Estimated by a model fitted to DFT

1. diamond cubic elemental silicon, Hf on a lattice site next to a native Si interstitial: surrogate DFT-HSE06 association energy (energy cost of separating the pair) for Hf_{Si}× + Si_{i}× -> (Hf_{Si}–Si_{i})× 0.6 eV
2. 4H-SiC [P63mc], Cu on C's site next to interstitial C: ML-DFT-HSE06 association energy (energy cost of separating the pair) for Fermi level at the valence band maximum 2.45 eV
3. disilicon dinitride oxide [Cmc21, No. 36], Ag replacing Si next to Al replacing Si: estimated DFT-HSE06 association energy (energy cost of separating the pair) for Ag_{Si}• + Al_{Si}× -> (Ag_{Si}–Al_{Si})• 0.6 eV
4. hexagonal gallium mononitride, Sr replacing Ga next to an interstitial Be atom: estimated DFT-HSE06 association energy (energy cost of separating the pair) for Fermi level in the middle of the gap 1.54 eV